Approximate values from a learned model (not first-principles results):

Calculations on Ru3Sc (space group Pm-3m) with ML-r2SCAN yield a θD (from mean phonon frequency) of 307 K.
Calculations on Cr3Cu9Fe4O27Pb3 (space group P2_1) with ML-r²SCAN+U yield a θD (from mean phonon frequency) of 654 K.
With ML-r²SCAN+U, we obtain for BaCu2V2O8 (space group I41/acd) a θD (from mean phonon frequency) of 706 K.
With ML-r2SCAN, we obtain for C3Ga2Zr5 (space group R-3m) a θD (from mean phonon frequency) of 546 K.
With ML-r2SCAN, we obtain for Mg3S2 (space group R-3m) a θD (from mean phonon frequency) of 424 K.
Calculations on La3PbAlSe7 (space group P63) with ML-r²SCAN+rVV10 yield a θD (from mean phonon frequency) of 256 K.
Calculations on MnO8Ta2Zn2 (space group C2/c) with ML-r²SCAN+U yield a θD (from mean phonon frequency) of 667 K.
With ML-r²SCAN+U, we obtain for CeO12P3Sc3V (space group P2_1) a θD (from mean phonon frequency) of 833 K.
Calculations on BaTi10O20 (space group P-1) with ML-r²SCAN+U yield a θD (from mean phonon frequency) of 720 K.
Calculations on BeNb2Sn3PtSe10 (space group P-4m2) with ML-r²SCAN+rVV10 yield a θD (from mean phonon frequency) of 309 K.
Calculations on Cu2ZrGa (space group Fm-3m) with ML-r2SCAN yield a θD (from mean phonon frequency) of 279 K.
Calculations on OTi5 (space group R-3m) with ML-r2SCAN yield a θD (from mean phonon frequency) of 501 K.
With ML-r2SCAN, we obtain for CuSnSrZn (space group I4mm) a θD (from mean phonon frequency) of 214 K.
With ML-r2SCAN, we obtain for INa3O4W (space group P4/nmm) a θD (from mean phonon frequency) of 540 K.
With ML-r2SCAN, we obtain for Ba3MoO9SmY (space group Pnma) a θD (from mean phonon frequency) of 531 K.
With ML-r2SCAN, we obtain for KPF4 (space group I4/mcm) a θD (from mean phonon frequency) of 547 K.
Calculations on BiTeCl (space group P63mc) with ML-r²SCAN+rVV10 yield a θD (from mean phonon frequency) of 197 K.
With ML-r2SCAN, we obtain for AgF4Rb2 (space group P2_1/c) a θD (from mean phonon frequency) of 333 K.
Calculations on MgN4P2 (space group I-42d) with ML-r2SCAN yield a θD (from mean phonon frequency) of 1143 K.
Calculations on AgAs2InSe6 (space group P-31c) with ML-r²SCAN+rVV10 yield a θD (from mean phonon frequency) of 257 K.
Calculations on Ba2MnInS5 (space group Cmc21) with ML-r2SCAN yield a θD (from mean phonon frequency) of 320 K.
Calculations on KCaAs (space group P213) with ML-r²SCAN+rVV10 yield a θD (from mean phonon frequency) of 248 K.
Calculations on CaCd4O5 (space group I-4) with ML-r2SCAN yield a θD (from mean phonon frequency) of 503 K.
Calculations on C9H8N2O2S (space group P2_1) with ML-r2SCAN yield a θD (from mean phonon frequency) of 2057 K.
Calculations on FSiSr (space group R-3m) with ML-r2SCAN yield a θD (from mean phonon frequency) of 415 K.
With ML-r²SCAN+rVV10, we obtain for AsCu2HgSe2Te2 (space group C2) a θD (from mean phonon frequency) of 233 K.
With ML-r2SCAN, we obtain for BeGeN2 (space group Pna2_1) a θD (from mean phonon frequency) of 1049 K.
Calculations on Ca3Se8Sr3Ti (space group R-3m) with ML-r²SCAN+rVV10 yield a θD (from mean phonon frequency) of 273 K.
With ML-r²SCAN+rVV10, we obtain for Ni10S3 (space group R-3m) a θD (from mean phonon frequency) of 419 K.
Calculations on Y2Ni2O5 (space group C2/m) with ML-r2SCAN yield a θD (from mean phonon frequency) of 618 K.
Calculations on Li14N6O3P2 (space group P-3) with ML-r2SCAN yield a θD (from mean phonon frequency) of 925 K.
With ML-r²SCAN+U, we obtain for CrO4Sc (space group Cmmm) a θD (from mean phonon frequency) of 731 K.